Approximate values: calculated results with some random noise added.

For reference, the approximate DFT-r2SCAN segregation energy per point defect for a Σ9(114) grain boundary in Cu with S in hole 1 and C for its roomy atom is about -0.2 eV.
Our approximate r²SCAN (Ansatz, relaxing) estimate of the segregation energy per point defect for a (20-21) grain boundary in Ru with O in hole 1 and C in hole 3 and O for its roomy atom is -1.37 eV.
The approximate DFT-r2SCAN number for the segregation energy per point defect of a Σ17(410) grain boundary in Rh with N in hole 1 and O in hole 3 and its roomy atom taken out and N for its tight atom is about -1.15 eV.
The segregation energy per point defect for a Σ5 twist (100) grain boundary in Cu with its roomy atom taken out, according to approximate r²SCAN (Ansatz, on a learned potential's structure, grain ang: 14, mesh ang: 67, relaxed ang: 9), is about -0.7 eV.
The approximate r²SCAN (Ansatz, relaxing) value of the segregation energy per point defect for the Σ3(111) GB in W with interstitial B at site 1 in a 3× supercell is about -2.77 eV.
The short answer is that the approximate DFT-r2SCAN segregation energy per point defect for the Cu Σ9(221) GB doped interstitially with O at site 1 (cell enlarged by a factor of 3) is about -0.90 eV.
Using approximate DFT-r2SCAN, we find that the segregation energy per point defect for a Σ3(112) grain boundary in Ir with S in hole 1 is about -1.28 eV.
Using approximate r²SCAN (VASP, on a learned potential's structure, cutoff ev: 450, mesh ang: 32, semicore: True), we find that the segregation energy per point defect for a (10-12) Ru GB with S solute in interstitial void 1 is -1.1 eV.
The entry for a Σ27(552) molybdenum grain boundary with carbon segregated to interstitial position 2 and sulfur to the tight substitutional position records the approximate HSE06 (VASP, on a learned potential's structure, coarse mesh) segregation energy per point defect as about -2.87 eV.
Note that the approximate DFT-r2SCAN segregation energy per point defect for the second configuration of the Cu Σ5(100) twist GB with one compressed-site vacancy per 3× supercell is about -0.39 eV.
If approximate r²SCAN (Ansatz, on a learned potential's structure, coarse mesh) is used for a Σ = 9 (114) CSL boundary in tungsten (second configuration) doped with Cl interstitially at site 2 and substitutionally at the spacious host site, the resulting segregation energy per point defect is about -2.50 eV.
